Rough figures, taken from calculations and perturbed at random.

The approximate r2SCAN functional places the free energy change per solute atom on segregation from the bulk to grain boundaries for the Y impurity in Ni at T = 550 K at -1.58 eV.
Turning to the W impurity in Ir at T = 600 K, the approximate r2SCAN free energy change per solute atom on segregation from the bulk to grain boundaries amounts to about -0.2 eV.
If you need the free energy change per solute atom on segregation from the bulk to grain boundaries for the Sc impurity in Mo at T = 500 K, approximate r2SCAN gives about -0.85 eV.
Using approximate r2SCAN, we find that the free energy change per solute atom on segregation from the bulk to grain boundaries for the F impurity in Co at T = 700 K is about -2.0 eV.
Next is the Al impurity in Mo at T = 650 K, where approximate r2SCAN puts the free energy change per solute atom on segregation from the bulk to grain boundaries at about -0.19 eV.
Here the free energy change per solute atom on segregation from the bulk to grain boundaries for the Au impurity in Ta at T = 650 K is given by approximate r2SCAN as about -0.43 eV.
For a system consisting of the Rh impurity in Ta at T = 400 K, the approximate r2SCAN free energy change per solute atom on segregation from the bulk to grain boundaries is about -0.32 eV.
